crystal & method & remark & result \\
\hline
VIr on c-BN(001) & ML-r2SCAN & - & interfacial energy γ 3.7 J/m² \\
melt-quenched amorphous Si$_{0.96}$Na$_{0.04}$O$_{1.03}$N$_{0.61}$ & ML-r2SCAN with HSE06's shift & a learned potential made the glass; this method failed a lab check & estimated Tauc-plot optical bandgap 5.3 eV \\